{"compound": "HfNb14Si8B6", "space_group": "Cmmm, No. 65", "method": "ML-r2SCAN", "ratio of bulk to shear moduli (K/G)": 1.56}